Estimates, from a fitted model

For each compound: ML-estimated thermal conductivity [W m⁻¹ K⁻¹]; ML-estimated Debye temperature Θ_D [K]; ML-estimated average volume per atom [Å³]; ML-estimated bulk modulus [GPa]
SrTa2O3(PO4)2 | 2.5 420 13.82 71
PbO0.95S0.05 | 2.2 165 20.3 23.4
Nd2Pd2.4Nb0.6 | 12 190 21.7 88
CaMg3Sn2 | 3.4 321 26.2 43.7
Hg0.55Zn0.45Te | 1.2 165 30.9 43.8
Ag5BTe4 | 0.35 131 24.5 36.8
BI | 5.3 176 27.4 17.9
NaGe2P3 | 5.9 308 22.2 42.2
NbSnPd | 6.6 246 17.82 147
Si(SnS2)2 | 1.0 214 24.4 22.4
DyO3Tb | 2.3 400 14.21 154
ZnSnPN | 6.0 385 17.64 97
Be6In3As7 | 6.9 344 18.20 70
AlH2C4N7 | 6.1 433 12.45 33.4
AgVO2F2 | 1.0 254 12.94 48.0
LiAlS2 | 10 420 19.69 50